# Learned estimates of DFT results (not calculations)

[ML-r2SCAN+rVV10] Mg3Rb2Te4 (No. 21): average electron effective mass = 0.269 m0
[ML-r2SCAN, quasi-harmonic to first order] Si3Ti4Y (No. 141): mean linear thermal expansion coefficient at 300 K from r2SCAN = 8.1 ppm/K
[ML-r2SCAN+U] CuMnO7S2 (No. 5) (remark: without LO-TO splitting): top zone-centre optical mode = 1171 1/cm
[ML-r2SCAN] amorphous Al77Ti12Hf11 oxide (remark: a learned potential made the glass): static dielectric constant = 11.5
[ML-r2SCAN] amorphous Zr0.52Ba0.38Ti0.1O1.62 (remark: a learned potential made the glass): static dielectric constant = 17.8
[ML-r2SCAN] BaCdOS (No. 186): average electron effective mass = 0.29 m0
[ML-r2SCAN] amorphous Al0.66Si0.26B0.08O1.63 (remark: a learned potential made the glass): static dielectric constant = 6.72
[ML-r2SCAN] Bi3Zn/a-Al2O3 (remark: a learned potential made the glass; this method failed a lab check): effective work function = 4.24 eV
[ML-r2SCAN+rVV10 with HSE06 band edges] Ta3N5(110) covered by Sn(100): n-type SBH = 0.25 eV
[ML-r2SCAN+rVV10] amorphous Sn0.61Zn0.21Hf0.11Ga0.07O1.755 (remark: a learned potential made the glass): material density = 6.73 g cm⁻³
[ML-r2SCAN with HSE06 band edges] Zr2Ag on CdZnTe2(001) (remark: this method failed a lab check): n-type SBH = 0.54 eV
[ML-r2SCAN+U] HfMnO4 (No. 13): average electron effective mass = 2.39 m0